At the ML-DFT-HSE06 level, Cs4O9PoSc3 in No. 82 shows an ε_∞ of 3.31.

At the ML-DFT-r2SCAN level, Al2CoIr2NiZr2 in No. 115 shows a formation enthalpy of -0.83 eV/atom.